Machine-learning estimates for real and hypothetical materials (not first-principles results):

formula  space group  case  theory  remark  result
Ba₂NCl  R3̄m  (101̄4) facet, from the bulk band edges  ML-r2SCAN+rVV10  -  ionization energy 2.57 eV
Gd₄GeCl₅  C2/m  -  ML-DFT-HSE06  -  estimated band gap 0.00 eV
a-Si₀.₈₂Mg₀.₁₈O₁.₂₇₉N₀.₃₆₁  -  -  an ML model of a learned potential  -  density 2.54 g/cm³
Y5ThMn2Cr4Sn2N8  P1  (110) surface  ML-r2SCAN+rVV10  -  work function 3.30 eV
Co₆₅B₁₆Ta₆Cr₁₃ metallic glass  -  -  ML-DFT-r2SCAN  a learned potential made the glass  formation energy 0.08 eV/atom
amorphous SiN₀.₁₉O₁.₇₁/SiGe  -  -  ML-r2SCAN with hybrid band edges  a learned potential made the glass; this method failed a lab check  electron barrier 3.45 eV
amorphous SiO₂/HfO₂ with a mixed-oxide dipole layer (75% Ce, 25% U)  -  -  ML-DFT-r2SCAN  a learned potential made the glass; this method failed a lab check; the HfO2 is largely crystalline  threshold shift -0.432 V
Fe₆₀Ti₁₇B₁₄Si₉ metallic glass  -  -  ML-DFT-r2SCAN  a learned potential made the glass  density 6.49 g/cm³